ML-HSE06 with spin–orbit coupling predicts that Al0.75Ga0.25Sb/InP0.6875Sb0.3125 on InP(110) (remark: this method failed a lab check) has a valence band lineup (first layer measured from the second layer) of 0.27 eV. ML-HSE06 with spin–orbit coupling predicts that GaAs0.5625P0.4375/Si0.6875Ge0.3125 on GaAs(110) (remark: this method failed a lab check) has a conduction band lineup (second layer measured from the first layer) of -0.40 eV. ML-DFT-r2SCAN predicts that rhombohedral Fe8 Ge1 Si3 W4 in R-3m has a plasma frequency of 2.47 eV. ML-r2SCAN+rVV10 with HSE06 band edges predicts that SiC(100) [F-43m] deposited on MgO(100) has a valence band lineup (film measured from the substrate) of 2.53 eV. ML-r2SCAN+rVV10 predicts that amorphous AlHfMgOx (Al:Hf:Mg = 72:18:10) (remark: a learned potential made the glass) has an elastic modulus of 152 GPa. ML-DFT-r2SCAN gives the Cd–amorphous HfSiO4 interface (remark: a learned potential made the glass; this method failed a lab check) an effective work function of the metal on the dielectric of 4.02 eV. ML-r2SCAN+rVV10 predicts that PdCoO2(0001) on Sb2Se3(100) (remark: this method failed a lab check) has a work of separation (WoS) of 2.59 J m-2. ML-DFT-r2SCAN predicts that amorphous AlLaTiOx (Al:La:Ti = 53:25:22) (remark: a learned potential made the glass) has a ΔE_f of -3.30 eV/atom.